| Compound | Space group | Functional | Shear modulus G [GPa] |
|---|---|---|---|
| Co8Zn16V3Y9 | R3m | ML-DFT-r2SCAN | 41.6 |
| Ba3GeSn4O12 | P4mm | ML-DFT (LDA) | 92 |
| Cr4CoBeO8 | C2 | ML-r2SCAN+U | 96 |
| Sr2Cu4SnSi3 | P-4m2 | ML-DFT-r2SCAN | 45.5 |